Estimates, from a fitted model

compound | ML-estimated electron affinity [electron volts]
Br5CdY is 3.5
H8AuGa2O0.2S1.8N4Cl is 3.9
CaSe0.7O0.3 is 1.6
Cs2YF5 is -0.39
Cs4Eu3Pt2I12Cl9 is 4.7
Ru0.9Ti0.1Se2 is 4.3
SnH6CNF3 is 2.4
HgKSi3O3N3 is 3.0